Estimates for ideal, clean interfaces

formula & theory & remark & work of separation [J m⁻²] \\
\hline
I41/amd YSi2 (103) with a P-3m1 Co2AlSi2 (11-20) overlayer & ML-estimated r2SCAN+rVV10 & - & 2.2 \\
Pnma ScAlO3 (001) with a P4/nmm HfSiS (001) overlayer & ML-estimated r2SCAN+rVV10 & this method failed a lab check: work of separation & 0.64 \\
Fm-3m HoTe (100) with a Cmcm Zr3AlN (021) overlayer & ML-estimated r2SCAN+rVV10 & - & 1.84 \\
F-43m CdSe(110) on Fm-3m HfO2(110) & ML-estimated r2SCAN+rVV10 & - & 0.75 \\
Immm Sr2PdO3 (001) with a P21/m Nb2Se3 (10-1) overlayer & ML-estimated r2SCAN+rVV10 & this method failed a lab check: work of separation & 0.57 \\
CuPd (110) in contact with Y-terminated YB2 (11−21) & ML-estimated r2SCAN+rVV10 & this method has passed no lab check, and failed one on pairs that react & 2.91 \\
Pm-3m Pd3Sn (111) with a P63/mmc Cr2AlC (0001) overlayer & ML-estimated r2SCAN+rVV10 & - & 4.28 \\
Pm-3m YbHg (100) with a Pnma IrGe (011) overlayer & ML-estimated r2SCAN+rVV10 & - & 2.99 \\
Pnma YAlO3(100) on P42/mnm GeO2(100) & ML-estimated r2SCAN+rVV10 & - & 1.37 \\
P6/mmm YSi2(10-10) on I4/mmm HfH2(101) & ML-estimated r2SCAN+rVV10 & - & 2.11 \\
R-3 SbI3(0001) on Pmn21 Cu2CdSiS4(010) & ML-estimated r2SCAN+rVV10 & - & 0.25 \\
F-43m ScPtSb (110) with a R-3m PtCoO2 (01-12) overlayer & ML-estimated r2SCAN+rVV10 & this method failed a lab check: work of separation & 2.77 \\
Fd-3m LaPt2 (110) with a Pm-3m Pd3Sn (100) overlayer & ML-estimated r2SCAN+rVV10 & - & 3.13 \\
Cr(110) on Ta2O5(110) (B-type pentoxide structure) & ML-estimated r2SCAN+rVV10 & this method failed a lab check: a work of adhesion's change between two substrates & 1.61 \\
Cu (001) in contact with CeO2 (110) & ML-estimated r2SCAN+rVV10 & this method failed a lab check: a work of adhesion's change between two substrates & 1.3 \\
C2/c BiO2 (100) with a F-43m GaP (100) overlayer & ML-estimated r2SCAN+rVV10 & - & 3.95 \\
F-43m CdS (100) with a Pm-3m KMgF3 (100) overlayer & ML-estimated r2SCAN+rVV10 & - & 0.76 \\
P63/mmc TaS2(0001) on R-3m NaHoS2(0001) & ML-estimated r2SCAN+rVV10 & this method failed a lab check: work of separation & 0.38 \\
I-4 ZnIn2Se4 (100) with a Fm-3m Rh (100) overlayer & ML-estimated r2SCAN+rVV10 & this method failed a lab check: work of separation & 1.91 \\
I41/amd TiO2 (112) with an Im-3m Ta (110) overlayer & ML-estimated r2SCAN+rVV10 & this method failed a lab check: work of separation & 2.61 \\
Pm-3m CuAu3 (110) with a Fm-3m ThN (100) overlayer & ML-estimated r2SCAN+rVV10 & - & 2.49 \\
Pm-3m PdCu3 (110) with a Cmcm Pd3S (001) overlayer & ML-estimated r2SCAN+rVV10 & - & 3.24 \\
Pnma Sr2Sn (100) with a P-31m Ta2N (10-10) overlayer & ML-estimated r2SCAN+rVV10 & this method failed a lab check: work of separation & 1.9 \\
P63mc AlN (10-10) with a P63/mmc NiAs (10-11) overlayer & ML-estimated r2SCAN+rVV10 & this method failed a lab check: work of separation & 1.85 \\
Pm-3n Nb3Ge (100) with a Fd-3m LiGa (111) overlayer & ML-estimated r2SCAN+rVV10 & - & 2.19 \\
Pm-3m BaZrO3 (100) with a Pnma Ni3B (010) overlayer & ML-estimated r2SCAN+rVV10 & this method failed a lab check: work of separation & 2.29 \\
Pm-3m TiRe(111) on Fm-3m Mg2Si(111) & ML-estimated r2SCAN+rVV10 & this method failed a lab check: work of separation & 3.79 \\
Pnma Ir2Si (100) with a P4/mmm TaRu (101) overlayer & ML-estimated r2SCAN+rVV10 & - & 5.07 \\
I-42d CdGeAs2 (110) with a Fm-3m Ir2P (111) overlayer & ML-estimated r2SCAN+rVV10 & this method failed a lab check: work of separation & 2.16 \\
W(110) on TaN-ended TaN(0001) (ε-TaN structure) & ML-estimated r2SCAN+rVV10 & this method has passed no lab check, and failed one on pairs that react & 3.96 \\
F-43m BeS(110) on F-43m Li2AgSb(110) & ML-estimated r2SCAN+rVV10 & - & 0.55 \\
Pa-3 PdSb2(111) on P63/mmc Tm(0001) & ML-estimated r2SCAN+rVV10 & - & 3.3 \\